Surrogate-model predictions

1. I4/mcm Nb5Si3(101) on Pm-3m CuAu3(111): ML-predicted r2SCAN+rVV10 work of interfacial separation 3.07 J m⁻²